amorphous Si56Ta31Y13 oxynitride with 36% N; ML-DFT-r2SCAN (remark: a learned potential made the glass); energy of formation: -2.3 eV atom⁻¹